Pd3ZnCa3Si2 (P-62m, hexagonal) by ML-r2SCAN => least unscreened plasma energy over polarisations 3.08 eV
Zr3Ti2N4 (P-3m1, trigonal) by ML-r2SCAN => least unscreened plasma energy over polarisations 3.17 eV
Sr2PdPt4Si3 (P-4m2) by ML-r2SCAN => least unscreened plasma energy over polarisations 3.01 eV
AuMg3La2Ge4 (P-4m2, tetragonal) by ML-r2SCAN => least unscreened plasma energy over polarisations 1.19 eV